SrPtO3 (R-3) / ML-r2SCAN+rVV10 / average LTC at room temperature excluding isotope scattering, from r2SCAN Boltzmann transport calculations: 7 W m-1 K-1
Ba2CaIn2O6 (I4/mmm), at 300 K / ML-DFT-r2SCAN / lattice thermal conductivity κl in the absence of isotopic disorder: 2.4 W m-1 K-1
Li3LaAt6 (C2/m), temperature: 300 / ML-r2SCAN+rVV10 / average LTC at room temperature excluding isotope scattering, from r2SCAN Boltzmann transport calculations: 0.5 W m-1 K-1
HgGa2Se4 (I-4) / ML-DFT-r2SCAN / average LTC at room temperature excluding isotope scattering, from r2SCAN Boltzmann transport calculations: 2.1 W m-1 K-1
Ca3Y2Sb4 (P21), at 300 K / ML-r2SCAN+rVV10 / lattice thermal conductivity κl in the absence of isotopic disorder: 1.8 W m-1 K-1
NaTaO3 (R3c), at 300 K / ML-DFT-r2SCAN / lattice thermal conductivity κl in the absence of isotopic disorder: 5 W m-1 K-1
Sn3Te5As2At2Pb (I-42d), temperature: 300 / ML-r2SCAN+rVV10 / average LTC at room temperature excluding isotope scattering, from r2SCAN Boltzmann transport calculations: 0.4 W m-1 K-1
ScZn6InGa2O12 (R3m) / ML-DFT-r2SCAN / average LTC at room temperature excluding isotope scattering, from r2SCAN Boltzmann transport calculations: 21 W m-1 K-1
Cu4MgZnGe2O8 (P2/m), temperature: 300 / ML-DFT-r2SCAN / average LTC at room temperature excluding isotope scattering, from r2SCAN Boltzmann transport calculations: 16 W m-1 K-1
ScTaIr2Sb2 (Aem2), temperature: 300 / ML-r2SCAN+rVV10 / average LTC at room temperature excluding isotope scattering, from r2SCAN Boltzmann transport calculations: 14 W m-1 K-1
Gd2TeO6 (C2/c) / ML-DFT-r2SCAN / average LTC at room temperature excluding isotope scattering, from r2SCAN Boltzmann transport calculations: 4 W m-1 K-1
Tb3Mg6Be2In3Si6S26 (P-1), at 300 K / ML-DFT-r2SCAN / lattice thermal conductivity κl in the absence of isotopic disorder: 0.7 W m-1 K-1
ErSCl (Pmmn) / ML-r2SCAN+rVV10 / average LTC at room temperature excluding isotope scattering, from r2SCAN Boltzmann transport calculations: 5 W m-1 K-1
Rb16HgCu4P8 (R-3m), temperature: 300 / ML-DFT-r2SCAN / average LTC at room temperature excluding isotope scattering, from r2SCAN Boltzmann transport calculations: 0.4 W m-1 K-1
C18H20 (P21/c) / ML-r2SCAN+rVV10 / average LTC at room temperature excluding isotope scattering, from r2SCAN Boltzmann transport calculations: 1.8 W m-1 K-1
TbAg3Te3 (R-3), at 300 K / ML-r2SCAN+rVV10 / lattice thermal conductivity κl in the absence of isotopic disorder: 0.5 W m-1 K-1
CdBe4S5 (I-4), temperature: 300 / ML-DFT-r2SCAN / average LTC at room temperature excluding isotope scattering, from r2SCAN Boltzmann transport calculations: 16 W m-1 K-1
Sc6Zn2Cd3SiS16 (Cmcm), at 300 K / ML-DFT-r2SCAN / lattice thermal conductivity κl in the absence of isotopic disorder: 2.5 W m-1 K-1
BaAuInS3 (Cmcm), at 300 K / ML-r2SCAN+rVV10 / lattice thermal conductivity κl in the absence of isotopic disorder: 1.1 W m-1 K-1
ordered BeIn3SnAs0.5P4.5 (P-1) / ML-r2SCAN+rVV10 / average LTC at room temperature excluding isotope scattering, from r2SCAN Boltzmann transport calculations: 20 W m-1 K-1
BaAu2GeSe4 (I222), at 300 K / ML-r2SCAN+rVV10 / lattice thermal conductivity κl in the absence of isotopic disorder: 0.9 W m-1 K-1
LuCoSe2 (P63/mmc), at 300 K / ML-DFT-r2SCAN / lattice thermal conductivity κl in the absence of isotopic disorder: 3 W m-1 K-1
BaSn(AlO3)2 (P2/m), at 300 K / ML-DFT-r2SCAN / lattice thermal conductivity κl in the absence of isotopic disorder: 6 W m-1 K-1
ZnSnHgTe2S2 (P-1), temperature: 300 / ML-r2SCAN+rVV10 / average LTC at room temperature excluding isotope scattering, from r2SCAN Boltzmann transport calculations: 1.1 W m-1 K-1